formula & space group & case & method & remark & result \\
\hline
SrCuInSe$_3$ & P2$_1$/m & - & ML-r2SCAN+rVV10 & - & conduction-band effective mass 0.238 m0 \\
AgCd$_2$GaSe$_4$ & I$\bar{4}$2m & Ag vacancy defect & ML-hybrid DFT (HSE06) & further charges may be stable & (0/−) CTL above the VBM 0.05 eV \\
Ta/CdSe (10$\bar{1}$0) & - & - & ML-DFT (r2SCAN) & - & interface energy per unit area 0.24 J/m2 \\
amorphous Si63Al22La15 oxide & - & - & an ML model of a learned potential & - & ρ 2.97 g cm⁻³ \\
Er$_2$O$_2$Se (01$\bar{1}$1) [P$\bar{3}$m1]/Si (100) [Fd$\bar{3}$m] & - & - & ML-r2SCAN+rVV10 with HSE06 band edges & 4f levels left out & ΔE$_v$ (Er$_2$O$_2$Se relative to Si) -1.46 eV \\
HfWC3 & Cmcm & (111) surface & ML-DFT (r2SCAN) & - & E$_{vac}$ − E$_F$ 3.96 eV \\
Zr(AsO$_4$)F & C2/c & - & ML-DFT (r2SCAN) & - & static ε$_r$ 11.2 \\
crystalline NbRu on an a-HfO$_2$ substrate & - & - & ML-DFT (r2SCAN) & a learned potential made the glass & unrelaxed work of adhesion 3.18 J/m2 \\
FrNaPbF$_6$ & P312 & - & ML-DFT (r2SCAN) & - & formation enthalpy -2.56 eV atom⁻¹ \\
carbon disulphide(021) surface & Cmce & - & ML-r2SCAN+rVV10 & - & surface energy γ 0.11 J/m2 \\
Sc$_4$CoSi$_2$Mn & R$\bar{3}$m & - & ML-DFT (r2SCAN) & - & plasma energy ħω_p 2.49 eV \\
TlPb$_2$BiO$_4$ & P4mm & - & ML-HSE06 with spin-orbit coupling & - & estimated E$_g$ 1.43 eV \\